ML-r²SCAN+rVV10 with HSE06 band edges predicts that Pd (111)/monolayer Bi$_2$Te$_3$ (remark: this method failed a lab check) has an electron barrier of -0.41 eV. ML-DFT-r2SCAN gives the YCu$_2$/Ga$_2$AsP (001) contact an interface energy of -0.98 J/m².